* orthorhombic As2SO6(001) with a tetragonal Zr3Ge(100) overlayer: ML-r2SCAN+rVV10 with HSE06 band edges (remark: this method failed a lab check) n-type Schottky barrier 2.79 eV